Rough figures, taken from calculations and perturbed at random

Formula, Space group, System, Method, Result
HfZrO4, Pc, "P migration by the interstitial mechanism, ordered ferroelectric, charge -1", approximate r2SCAN, migration energy (along [0 0 1]) 0.6 eV
monoclinic HfO2, -, Sc_Hf substitution beside substitutional fluorine on the oxygen sublattice, approximate HSE06, neutral-state association energy 5.96 eV
HfSiO4, I41/amd, Ti replacing a Hf atom, approximate HSE06, position of the 0/-1 level above the VBM 4.06 eV
InP, F-43m, "interstitial Ni diffusion, zinc-blende, charge 0", approximate r2SCAN, activation energy for migration (in all three dimensions) 0.34 eV